Predictions of a model fitted to DFT for known or invented materials (not first-principles results).

We ran ML-HSE06 on a native O interstitial in RaAl₂O₇B₂ in #155 (remark: further charges may be stable) and found that its charge-state transition level (0/+) referenced to the VBM is 0.8 eV.
When FrPbAs (francium lead arsenide) in #160 is calculated with ML-r2SCAN+rVV10, the average electron effective mass is 0.3 mₑ.
When Mg₄NCl₅ in #12 is calculated with ML-r2SCAN, the valence-band hole effective mass is 2.9 mₑ.
When Ba₃Pu₁₀Pt₃ intermetallic in #193 is calculated with ML-r2SCAN, the plasma energy is 1.2 eV.
We ran ML-r2SCAN+rVV10 on a-Ge₀.₀₆P₀.₁₄Te₀.₄Se₀.₄ (remark: a learned potential made the glass) and found that its Young modulus is 17 GPa.
We ran ML-r2SCAN on CaSc₂Se₄O₁₂ in #25 and found that its bulk modulus B is 51 GPa.
When a-As₀.₄₄S₀.₅₆ is calculated with ML-r2SCAN+D3 (remark: a learned potential made the glass), the energy of formation per atom is -0.1 eV/atom.
We ran ML-HSE06 with spin–orbit coupling on an In₀.₅Ga₀.₅As₀.₈₇₅Sb₀.₁₂₅/InAlSb (In content 12.5%) heterostructure on a (110) GaAs substrate (remark: this method failed a lab check) and found that its ΔEc (In₀.₁₂₅Al₀.₈₇₅Sb relative to In₀.₅Ga₀.₅As₀.₈₇₅Sb₀.₁₂₅) is 0.1 eV.
When BiOBr monolayer supported on Pb(110) is calculated with ML-r2SCAN+rVV10 with HSE06 band edges (remark: this method failed a lab check), the n-type SBH is -0.5 eV.
When P4₂/mnm TiO₂(100) on F4̄3m InP(110) is calculated with ML-r2SCAN+rVV10 (remark: this method failed a lab check), the work per unit area to separate the interface into two free surfaces is 0.4 J/m².
We ran an ML model of a learned potential on a-Si₀.₅₈Mg₀.₃₃Ta₀.₀₉O₁.₇₁₅ and found that its specific mass is 3.0 g cm⁻³.
When Sr₄Ru₃C₅ (strontium ruthenium carbide) in #12 is calculated with ML-r2SCAN, the G is 32 GPa.